Estimated by a model fitted to DFT

compound; method; remark; result
P63/mmc Ta4AlC3(0001) on Fm-3m SrS(100); surrogate r2SCAN+rVV10; this method failed a lab check: work of separation; separation work 1.08 J m-2
PdHg (110) on Nb3B4 (001); surrogate r2SCAN+rVV10; -; separation work 3.06 J m-2
Fm-3m ErSb(100) on P63/mmc SrCuAs(10-12); surrogate r2SCAN+rVV10; this method failed a lab check: work of separation; separation work 1.11 J m-2
corundum-type In2O3 (01−12)–Pb (001) interface; surrogate r2SCAN+rVV10; this method failed a lab check: a work of adhesion's change between two substrates; ideal work of separation (W_sep) 0.92 J m-2